Estimates for ideal, clean interfaces

surrogate r²SCAN+rVV10 predicts that the cubic YZn(100)/hexagonal Cr<sub>2</sub>AlC(0001) interface has a work of separation of 3.8 J/m².
surrogate r²SCAN+rVV10 gives Cmcm CrB(010) on F-43m SiGe(110) (remark: this method failed a lab check: work of separation) a work of separation of 4.04 J/m².